## CaIr₂GaSi (No. 107)
ML-hybrid DFT (HSE06) results
predicted band gap Eg: 0.00 eV

## Ca₃Y₇Ge₆ (No. 149)
ML-DFT (r2SCAN) results
free-carrier plasma frequency: 1.12 eV

## ZnSiO₃ (zinc metasilicate) (No. 161), silicon–zinc anti-site defect pair, charge: 0
ML-DFT (r2SCAN) results
ΔE for site exchange of a nearby atom pair: 2.12 eV

## Sr₄HfGe₃N₈ (No. 2)
ML-evGW0 results
predicted band gap Eg: 3.97 eV

## Ga₃Mn₈Ru (No. 156)
ML-DFT (r2SCAN) results
compression modulus: 86 GPa

## CuScC₂ (No. 166)
ML-DFT (r2SCAN) results
optical permittivity ε_opt: 11.5

## CsK₇(P₂O₇)₂ (No. 2)
ML-DFT (r2SCAN) results
G: 17.2 GPa

## KSr₃CaSn₂Pb(011̄5) slab (No. 146), from the bulk band edges
ML-DFT (r2SCAN) results
valence band maximum below the vacuum level: 2.80 eV

## ML GaSe in contact with graphite
ML-r2SCAN+rVV10 results
unrelaxed work of adhesion: 0.28 J/m2

## Cs₄KRb₃Si₄Te₄Se₈ (No. 12)
ML-r2SCAN+rVV10 results
electron effective mass: 1.28 mₑ

## NaMnAs (No. 129)
ML-r2SCAN and HSE06 results
static relative permittivity: 12.1

## MgTm₂Se₄(101̄) slab (No. 10)
ML-RPBE results
RPBE-calculated hydrogen adsorption energy ΔE_H*: 1.32 eV

## a-Ir₁₂Si₃₃W₅₅
ML-DFT (r2SCAN) results
remark: a learned potential made the glass
ρ: 14.91 g/cc

## BiRbSe (No. 62)
ML-HSE06 with spin–orbit coupling results
electron effective mass: 0.40 mₑ

## I4/mmm TaNi2(110) on P-62m Pd2Si(10-10)
ML-r2SCAN+rVV10 results
remark: this method failed a lab check
interface separation energy: 3.96 J/m2

## Cu3PSe4 (Pmn21), As on Se's site
ML-r2SCAN with HSE06 band edges results
remark: further charges may be stable
(0/1-) defect level above the top of the valence band: 0.10 eV